Predictions of a model fitted to DFT for possibly hypothetical materials.

ML-DFT (r2SCAN) run on KLiSrSiO4 (I-4), (112) surface finished: ionisation energy = 4.44 eV
ML-r2SCAN, quasi-harmonic to first order run on NiNbHf2 (Cmcm) finished: r2SCAN-calculated average linear thermal expansivity at T = 300 K = 7.8 ppm/K
ML-DFT (r2SCAN) run on Rh (Fm-3m), dilute S solute finished: solution energy relative to the elemental solute = 1.07 eV
ML-r2SCAN+rVV10 run on Th2LaON3 (010) surface (Pna2_1), from the bulk band edges finished: ionisation energy = 3.18 eV
ML-HSE06 with spin–orbit coupling run on interface of In0.25Ga0.75As with In0.75Al0.25P, strained to InP (001) (remark: this method failed a lab check) finished: ΔE_c (In0.75Al0.25P relative to In0.25Ga0.75As) = 0.58 eV
ML-r2SCANh run on SnMg3SrN4 (Cm) finished: total (electronic + ionic) dielectric constant = 16.3
ML-hybrid DFT (HSE06) run on AgCuTh2K2Te3S3 (Pc) finished: estimated band gap = 1.86 eV
ML-DFT (r2SCAN) run on Hf3Sn electrode on Al2O3 (remark: a learned potential made the glass; this method failed a lab check) finished: gate electrode EWF = 3.79 eV
ML-DFT (r2SCAN) run on AuPb2YN4 (Cmcm) finished: bulk modulus K = 109 GPa
ML-r2SCAN+rVV10 run on Bi2Ga2Ni3 (R-3m) finished: estimated band gap = 0.00 eV
ML-DFT (r2SCAN) run on CaSc2F8 (I-4) finished: CBM effective mass = 16.9 m_e
ML-hybrid DFT (HSE06) run on Rb2ZnBiS4H (P-1) finished: high-frequency relative permittivity = 4.22
ML-r2SCAN with HSE06 band edges run on Nb3TaLi4O12 (R3), S substitutional on O (S_O), Δμ at the growth limit of lowest defect ΔH_f (remark: further charges may be stable) finished: formation energy with the Fermi level at midgap = 1.44 eV
ML-r2SCAN+rVV10 run on a-Ge22As36Te20Se22 (at.%) (remark: a learned potential made the glass) finished: energy of formation = 0.01 eV atom⁻¹
an ML model of a dielectric-dependent hybrid with spin–orbit coupling run on interface of β-AlIn0.5Ga0.5O3 with β-Al0.5Ga1.5O3, strained to β-Ga2O3 (010) (remark: this method failed a lab check) finished: ΔE_c (β-Al0.5Ga1.5O3 relative to β-AlIn0.5Ga0.5O3) = 0.44 eV
ML-DFT (r2SCAN) run on Cu3Al3C (111) surface (Fd-3m) finished: r2SCAN-calculated hydrogen adsorption energy ΔE_H = -0.71 eV